crystal, space group, case, method, ΔH_sol (elemental solute reference) [eV]
W, -, dilute Dy solute, ML-r²SCAN, 2.56
Pd, -, dilute Mg solute, ML-r²SCAN, -2.21
Hf, P6₃/mmc, dilute Zr solute, ML-r²SCAN, 0.12
Ni, -, dilute La solute, ML-r²SCAN, 2.21